ML-r²SCAN+rVV10 gives a-Ta–Ti–Ge–O (20.1 at.% Ta, 6 at.% Ti, 3.9 at.% Ge and 70 at.% O) (remark: a learned potential made the glass) a density ρ of 6.52 g/cm³.
ML-HSE06 predicts that the tetragonal Lu2Si2O7(0 0 1) surface (P43212) (from the bulk band edges) has a valence band maximum below the vacuum level of 7.27 eV.
ML-HSE06 predicts that an Y-on-Tb substitution (Y_Tb) in orthorhombic Tb3B5O12 (Pmna) (remark: further charges may be stable; 4f levels left out) has a (1+/0) donor level above the valence band of 0.63 eV.
ML-r²SCAN predicts that the hexagonal La4Ga6O15(10-12) surface (P63/mcm) (from the bulk band edges) has a valence band maximum below the vacuum level of 6.20 eV.
ML-r²SCAN+rVV10 predicts that monolayer SnO on NbS2 has an unrelaxed work of adhesion of 0.30 J/m².
ML-r²SCAN predicts that AgSrF6 (C2/m) has an average electron effective mass of 5.6 m0.
ML-r²SCAN+rVV10 with HSE06 band edges gives the cubic RuAl(110)/trigonal BaMg2Sb2(0001) interface, lattice match 3 (remark: this method failed a lab check) a barrier height ΦBn of 0.30 eV.
ML-r²SCAN predicts that NaGd5Ti2O12 (Pbam) has an elastic shear modulus of 60 GPa.
ML-r²SCAN with HSE06 band edges predicts that ErAu2 on β-Ga2O3(100) (remark: this method failed a lab check; 4f levels left out) has a barrier height ΦBn of 0.07 eV.
ML-r²SCAN gives monoclinic Hf2In5P3S7 (P21/c) an electronic contribution to the dielectric constant from r2SCAN of 8.5.
ML-r²SCAN+rVV10 gives cubic HfPdSn(100)/cubic BaZrO3(100), lattice match 3 (remark: this method failed a lab check) a work of separation W_sep of 1.43 J/m².
ML-PBEsol predicts that triclinic LiCaCdAlS4 (P1) has a predicted energy gap of 2.70 eV.
an ML model of a dielectric-dependent hybrid+SOC predicts that the Ba0.5Pb0.5ZrO3–Sr0.5Ca0.5Sn0.25Ti0.75O3 heterointerface on KTaO3(001) (remark: this method failed a lab check) has a conduction-band offset (Sr0.5Ca0.5Sn0.25Ti0.75O3 minus Ba0.5Pb0.5ZrO3) of -0.83 eV.
ML-HSE06+SOC predicts that MgS0.625Te0.375/In0.125Al0.625Ga0.25As0.625Sb0.375 on GaSb(001) (remark: this method failed a lab check) has a valence-band offset (MgS0.625Te0.375 minus In0.125Al0.625Ga0.25As0.625Sb0.375) of -1.26 eV.
ML-r²SCAN+rVV10 predicts that amorphous Si27C53Hf20 at 2.439 g/cm³ (remark: a learned potential made the glass) has a Young's modulus E of 202 GPa.
ML-r²SCAN predicts that orthorhombic La4Al6Zn12NiPt (Imm2) has a plasma energy of 3.11 eV.